Estimates, from a fitted model

Columns: ML-estimated thermal conductivity κ [W/(cm K)]; ML-estimated Debye temperature Θ_D [K]; ML-estimated polycrystalline Young's modulus [gigapascals]; ML-estimated coefficient of thermal expansion [10⁻⁶ K⁻¹]; ML-estimated shear modulus [gigapascals]
Rb3Zn2F7 0.0221 330 64 19 25
Y0.92Sm2.08Ga5O12 0.0438 510 199 8 76
Y3Al4.85V0.15O12 0.083 720 268 7.0 100
Er2P7Rh12 0.063 330 199 11 75
BiCaFPbSe3 0.0073 190 58 18 23
K0.01Rb0.99F [Fm-3m] 0.0192 230 33.9 31 13
As3BeLi3Si 0.0435 380 78 16 32
Ni3O4V 0.092 510 199 11 76